Values estimated by a neural network for real and hypothetical materials (not first-principles results).

| crystal | symmetry | system | functional | remark | result |
|---|---|---|---|---|---|
| amorphous Mg13Se61Te26 | - | - | ML-r2SCAN with HSE06's shift | a learned potential made the glass; this method failed a lab check | predicted band gap energy by the Tauc method 1.04 eV |
| amorphous Sb74Te26 | - | - | ML-r2SCAN with HSE06's shift | a learned potential made the glass; this method failed a lab check | predicted band gap energy by the Tauc method 0.27 eV |
| scandium niobate(1 0 0) slab | C2/m | from the bulk band edges | ML-HSE06 | - | E_vac − E_VBM 9.67 eV |
| Sr2VO4F | C2/c | - | ML-r²SCAN | - | static k value 9.7 |